Properties predicted by machine learning for materials that may not exist (not first-principles results):

Compound; Theory; Remark; Energy of formation [eV/atom]
amorphous In31Hf28Zn21Ge20 oxide; ML-r²SCAN+rVV10; a learned potential made the glass; -2.34
Zn–Ga–Si–Te–O glass (20.8 at.% Zn, 7.9 at.% Ga, 7.9 at.% Si, 5 at.% Te and 58.4 at.% O); ML-r²SCAN+rVV10; a learned potential made the glass; -1.99